formula, functional, remark, work of separation [J/m²]
KO(010) deposited on monoclinic Ga₂O₃(100), ML-r²SCAN+rVV10, this method failed a lab check, 0.73
MgB₇(001) deposited on TiO(201), ML-r²SCAN+rVV10, this method failed a lab check, 2.78
Na(110) deposited on NdZn(110), ML-r²SCAN+rVV10, this method failed a lab check, 0.91
BaSiN₂(010) deposited on BaNb₄O₆(001), ML-r²SCAN+rVV10, this method failed a lab check, 1.10
BiNbO₄(110) deposited on GdTaO₄(010), ML-r²SCAN+rVV10, this method failed a lab check, 0.95
ZnGa₂S₄(100) deposited on monoclinic HfO₂(101̄), ML-r²SCAN+rVV10, this method failed a lab check, 0.69
"Bi(0001) deposited on Sr₂Ta₂O₇(010), fit 2", ML-r²SCAN+rVV10, this method failed a lab check, 0.35
Ta₃AlC₂(0001) deposited on ZrSe₃(001), ML-r²SCAN+rVV10, this method failed a lab check, 2.73
"P6422 TaSi2(10-10) on Fm-3m Rb2Se(110), fit 3", ML-r²SCAN+rVV10, this method failed a lab check, 1.07
InSe(0001) (P6₃/mmc) deposited on BiOF(001), ML-r²SCAN+rVV10, this method failed a lab check, 0.29
Fe₄N(110) deposited on AlGa₃N₄(010) [wurtzite (11-20)], ML-r²SCAN+rVV10, this method failed a lab check, 2.52
"P6/mmm NbAu2(10-10) on P63/mmc Ru(10-11), fit 4", ML-r²SCAN+rVV10, this method failed a lab check, 5.40
ZrGe(001) deposited on KDyS₂(101̄4), ML-r²SCAN+rVV10, this method failed a lab check, 0.87
ZrC(100) deposited on Cu₃Ge(100), ML-r²SCAN+rVV10, this method failed a lab check, 2.10
P63/mmc WSe2(0001) on P-3m1 Pr2O3(0001), ML-r²SCAN+rVV10, this method failed a lab check, 0.39
triclinic HfZrO₄(001) [baddeleyite (001)] deposited on YF₃(010), ML-r²SCAN+rVV10, this method failed a lab check, 1.38
NaMgF₃(101) deposited on NdN(100), ML-r²SCAN+rVV10, this method failed a lab check, 0.96
RhTe(101̄1) deposited on KLuS₂(0001), ML-r²SCAN+rVV10, this method failed a lab check, 0.40
cubic HfO₂(111) deposited on Ca₂SnO₄(010), ML-r²SCAN+rVV10, this method failed a lab check, 1.74
Zr(101̄1) deposited on rhombohedral Al₂O₃(0001), ML-r²SCAN+rVV10, this method failed a lab check, 2.21
Pnma TiSi(110) on Ia-3 Sc2O3(110), ML-r²SCAN+rVV10, this method failed a lab check, 1.59
Fm-3m MgO(100) on R-3m LiCoO2(10-14), ML-r²SCAN+rVV10, this method failed a lab check, 2.32
Immm Rb2PtS2(001) on Pm-3m LuMg(100), ML-r²SCAN+rVV10, this method failed a lab check, 0.63
AlAs(110) deposited on B₂O₃(011̄1), ML-r²SCAN+rVV10, this method failed a lab check, 0.32
P-3m1 BaMg2As2(10-11) on Fm-3m LiCl(100), ML-r²SCAN+rVV10, this method failed a lab check, 0.40
"Th(100) deposited on Mo(110), fit 2", ML-r²SCAN+rVV10, this method failed a lab check, 3.52
Nb(110) deposited on Lu(0001), ML-r²SCAN+rVV10, this method failed a lab check, 3.29
YN(100) deposited on ZnSb₂O₆(100), ML-r²SCAN+rVV10, this method failed a lab check, 1.15
Bi₂Al₄O₉(010) deposited on t-ZrO₂(100), ML-r²SCAN+rVV10, this method failed a lab check, 0.92
"Al(111) deposited on RbLuSe₂(0001), fit 2", ML-r²SCAN+rVV10, this method failed a lab check, 0.28
Ta₃S₂(010) deposited on GeF₂(011), ML-r²SCAN+rVV10, this method failed a lab check, 0.22
β-Co(111) deposited on Ti(0001), ML-r²SCAN+rVV10, this method failed a lab check, 5.21